Rough figures, taken from calculations and perturbed at random

When a nearest-neighbor pair of a missing O atom and Mg substituting for Hf in polar orthorhombic HfO2 is calculated with approximate HSE06, the fixed-charge binding energy (q = -2) is 0.57 eV.
We ran approximate HSE06 on S on C's site next to a vacancy of C in diamond and found that its pair binding energy at total charge -1 is 9.95 eV.
When N on O's site next to Sn on Si's site in quartz (SiO2) [P3221] is calculated with approximate HSE06, the binding energy, neutral complex from neutral partners is 0.04 eV.
We ran approximate HSE06 on the first-neighbour pair formed by a single Al vacancy and substitutional N on the O site in rhombohedral LaAlO3 [R-3c] and found that its binding energy (positive if they attract) (between neutral defects) is 4.21 eV.
When substitutional Bi on the Si sublattice next to Zn on the Si site in Si-I is calculated with approximate HSE06, the binding energy of the -1 complex is 1.39 eV.
We ran approximate HSE06 on Hf on Al's site next to a vacancy of O in theta-Al2O3 [C2/m] and found that its complex binding energy, Hf_Al(0) + v_O(0) → Hf_Al–v_O(0) is 0.53 eV.
When Hf on Ga's site next to Zr on Ga's site in β-Ga2O3 is calculated with approximate HSE06, the E_B (neutral) is 0.08 eV.
When Al on Ga's site next to Fe on Ga's site in hexagonal GaN is calculated with approximate HSE06, the defect-pair binding energy for Al_Ga(0) + Fe_Ga(-1) → Al_Ga–Fe_Ga(-1) is -0.32 eV.
We ran approximate HSE06 on a nearest-neighbor pair of a N_O substitution and substitutional aluminum on the silicon sublattice in HfSiO4 [I41/amd] and found that its pair binding energy at total charge -1 is -0.2 eV.
We ran approximate HSE06 on the Ga_Hf-Sc_Hf pair in Hf0.5Zr0.5O2 in hafnia's polar orthorhombic form, with Hf and Zr in alternate (001) planes (remark: the host may rearrange around Ga_Hf–Sc_Hf(+1); a lower state of Ga_Hf–Sc_Hf(+1) may be missing; the host may rearrange around Ga_Hf(+1)) and found that its binding energy (positive if they attract) (Ga_Hf(+1) + Sc_Hf(0) → Ga_Hf–Sc_Hf(+1)) is 1.31 eV.
When a complex of magnesium at a scandium site and nitrogen on the oxygen site in bixbyite Sc2O3 is calculated with approximate HSE06 (remark: Mg_Sc–N_O(+4) can rearrange into a lower defect; the host may rearrange around Mg_Sc–N_O(+4)), the fixed-charge binding energy for Mg_Sc(0) + N_O(+4) → Mg_Sc–N_O(+4) is 1.87 eV.
When a complex of a Ge_Zr substitution and a La_Zr substitution in monoclinic ZrO2 is calculated with approximate HSE06, the energy gain upon Ge_Zr(0) + La_Zr(0) → Ge_Zr–La_Zr(0) is 1 eV.
We ran approximate HSE06 on sulfur in place of one arsenic atom paired with the arsenic vacancy in zinc-blende GaAs [F-43m] (remark: the host may rearrange around S_As–v_As(0); S_As–v_As can rearrange into a lower defect; v_As can rearrange into a lower defect) and found that its neutral complex dissociation energy is 1.4 eV.
We ran approximate HSE06 on F on O's site next to a vacancy of O in rock-salt MgO and found that its binding energy (positive if they attract) (Fermi level at the valence band's top) is -0.93 eV.
When Zn on In's site next to interstitial F in bixbyite In2O3 is calculated with approximate HSE06 (remark: Zn_In–F_i can rearrange into a lower defect; F_i can rearrange into a lower defect), the reaction energy gain for Zn_In(-1) + F_i(-1) → Zn_In–F_i(-2) is -0.11 eV.
When the O monovacancy directly beside the F_O substitutional defect in romarchite (SnO) is calculated with approximate HSE06, the pair binding energy for a Fermi level at the valence band's top is -0.1 eV.
We ran approximate HSE06 on a vacancy of O next to a vacancy of Zn in InGaZnO4 [P2/m] (an ordered alloy) (remark: the host may rearrange around v_Zn(0)) and found that its binding energy for v_O(+2) + v_Zn(0) → v_O–v_Zn(+2) is 0.17 eV.
When the B_C substitutional defect and Si substituting for C side by side in 4H-SiC is calculated with approximate HSE06, the binding energy associated with B_C(-1) + Si_C(0) → B_C–Si_C(-1) is 0 eV.
When a vacancy on the N sublattice paired with an empty B lattice site at nearest-neighbour distance in cubic BN is calculated with approximate HSE06 (remark: v_N can rearrange into a lower defect), the binding energy (Fermi level at mid-gap) is 3.47 eV.
We ran approximate HSE06 on a complex of Sc at an Al site and a missing N atom in wurtzite AlN [P63mc] and found that its energy released by the reaction Sc_Al(0) + v_N(+2) → Sc_Al–v_N(+2) is 0.31 eV.
We ran approximate HSE06 on As substituting for Ge in the first coordination shell of As at a site normally held by Ge in germanium and found that its binding energy (positive if they attract) (Fermi level at the valence band's top) is -0.6 eV.
When Cl substituting for O immediately neighbouring one Cl atom in place of a host O atom in zincite (ZnO) is calculated with approximate HSE06, the charge-conserving binding energy for Cl_O(+1) + Cl_O(+1) → Cl_O–Cl_O(+2) is -0.81 eV.